ML-r2SCAN gives Ho2VO2 in I4/mmm a R_min at the reflectivity dip of 27 %.
ML-HSE06 gives Ba3ScTa3O12 in R-3m a calculated density of 7.7 g/cm³.
ML-r2SCAN gives MnRu5Pt4 in P4/mmm a Fermi-level spin polarization magnitude of 0 %.
ML-HSE06 with spin–orbit coupling predicts that the junction between AlSb0.875As0.125 and AlSb0.3125As0.6875, strained to In0.625Ga0.375As0.4375P0.5625 (110) has a predicted energy gap of AlAs0.6875Sb0.3125 of 1.6 eV.
ML-r2SCAN gives Mg2NiIn in P63/mmc a reflectivity for light of wavelength 633 nm of 59 %.
ML-r2SCAN+rVV10 gives KLiSm2Se4 in R3 a second-order elastic constant C33 of 66 GPa.
ML-r2SCAN with spin–orbit coupling gives RbTlCr2O7 in Pnma a spin-splitting coefficient α for conduction electrons of 0.000 eV Å.
ML-r2SCAN predicts that MgZrGa14Ge5 in P4/nmm has an ε2^inter(0.75 eV) of 126.